Estimates for ideal, clean interfaces

formula, method, remark, work of separation [J/m^2]
zinc-blende BN(111)B/rhombohedral TlSbTe2(0001), ML-estimated r²SCAN+rVV10, -, 0.48
hexagonal Li3P(10-10)/cubic PbS(111), ML-estimated r²SCAN+rVV10, -, 0.9
tetragonal Hf2Ge(112)/cubic ZrRh3(111), ML-estimated r²SCAN+rVV10, -, 4.5
cubic TaIr3(111)/hexagonal SrAg5(0001), ML-estimated r²SCAN+rVV10, -, 3.15
monoclinic MoO2(10-1)/cubic CoSi2(111), ML-estimated r²SCAN+rVV10, -, 1.71
hexagonal Tc(0001)/cubic RuS2(100), ML-estimated r²SCAN+rVV10, this method failed a lab check: work of separation, 2.76
Pnma IrGe(001) on Pm-3m YMg(110), ML-estimated r²SCAN+rVV10, -, 3.31
Fm-3m NiSi2(111) on Fm-3m Pt(110), ML-estimated r²SCAN+rVV10, -, 4.44
trigonal Se(10-10)/orthorhombic ScAlN2(010) [wurtzite (10-10)], ML-estimated r²SCAN+rVV10, -, 1.13
tetragonal Zr3Ge(100)/hcp Er(10-10), ML-estimated r²SCAN+rVV10, -, 2.85
hexagonal NiSb(10-10)/cubic ZrN(100), ML-estimated r²SCAN+rVV10, -, 1.39
cubic MgAu(100)/hexagonal Co(10-10), ML-estimated r²SCAN+rVV10, -, 2.7
hexagonal Sr(0001)/tetragonal MnIr(112), ML-estimated r²SCAN+rVV10, -, 2.55
P-3m1 BaMg2Bi2(10-11) on Pm-3m Ca3PN(100), ML-estimated r²SCAN+rVV10, -, 1.06
hexagonal Pt2B(0001)/rhombohedral Ti2O3(0001), ML-estimated r²SCAN+rVV10, -, 2.81
tetragonal BaTe3(100)/trigonal MgBr2(0001), ML-estimated r²SCAN+rVV10, -, 0.15
Im-3m Ta(100) on I-42d AgGaTe2(103), ML-estimated r²SCAN+rVV10, this method failed a lab check: work of separation, 2.71
Nb(110) coating on N-terminated Ti3AlN(111), ML-estimated r²SCAN+rVV10, "this method has passed no lab check, and failed one on pairs that react", 4.44
rhombohedral Bi(0001)/cubic HfRu(110), ML-estimated r²SCAN+rVV10, -, 1.83
α-Ti3SiC2(0001)/rock-salt NbN(100), ML-estimated r²SCAN+rVV10, -, 3.52
MgCu2-type HfMo2(100)/orthorhombic Sr2Sn(001), ML-estimated r²SCAN+rVV10, this method failed a lab check: work of separation, 1.99
trigonal SiTe2(01-11)/tetragonal BaO2(001), ML-estimated r²SCAN+rVV10, this method failed a lab check: work of separation, 0.28
tetragonal PaAs2(001)/hexagonal MoS2(0001), ML-estimated r²SCAN+rVV10, this method failed a lab check: work of separation, 0.46
cubic LuRh2(111)/cubic Yb(100), ML-estimated r²SCAN+rVV10, -, 2.9